Machine-learning estimates, not calculations

| Formula | Functional | Remark | Ideal work of separation [J/m²] |
|---|---|---|---|
| P63/mmc Ti2InN(0001) on P21/c Ba2TiO4(001) | ML-r²SCAN+rVV10 | this method failed a lab check: work of separation | 1.41 |
| Fm-3m Li2O(111) on Fm-3m GeTe(111) | ML-r²SCAN+rVV10 | - | 0.31 |
| Ru5Si3(010) [Pbam] on a NdPt2(110) [Fd-3m] substrate | ML-r²SCAN+rVV10 | - | 4.01 |
| MoS2(0001) [R3m] on a CaAgAs(10-10) [P-62m] substrate | ML-r²SCAN+rVV10 | - | 0.65 |